formula, space group, system, theory, result
Ta3O5, #9, -, ML-r²SCAN, estimated band gap 0.1 eV
Ta6Si5, #72, "neutral Ta vacancy defect, under tantalum-rich conditions", ML-r²SCAN, ΔE_f 1.5 eV